Estimates, from a fitted model

Columns: ML-estimated electron affinity χ [eV]; ML-estimated static dielectric constant; ML-estimated modulus of rigidity [GPa]
Br2O3 = 4.01 6.0 10.5
Co2H2S3 = 4.29 11.1 34.2
GeCH6I3N = 3.76 6.0 5.6
SnH6Br3ON = 3.09 9.6 7.0
Ca10BaTeSe2S8 = 2.33 10.9 35.6
Cs3P = 0.57 13.2 5.2
BrCl = 4.26 4.03 4.62
Cd2H6C6BrN9 = 2.50 4.93 6.4
AsH5 = 1.77 4.44 4.29
Cs2LiSb = 1.40 12.3 6.1
In0.973Te0.25S0.75 = 4.34 17.6 18.0
SbH12N6Pb2Cl3 = 2.62 10.7 9.5
CsK2P (Fm-3m) = 0.85 16.4 7.8
CH5N2GeBr3 = 3.46 4.83 5.9
Zn1.02Sn0.98N2 = 4.74 11.7 71
HgErCsTe3 = 2.42 13.8 12.3
CaBe2P1.98Sb0.02 = 2.43 14.1 58
Ag2.2Cu0.8PS4 = 3.63 9.0 16.8
CH6NPbF3 (Pc) = 2.56 9.8 9.0
Tb1.96La0.04S3 = 4.56 18.7 39.4
F = 4.35 2.82 3.52
H3Sb = 2.69 5.4 4.56
CuI2 = 4.38 7.9 8.8
CdKP = 2.82 12.9 21.9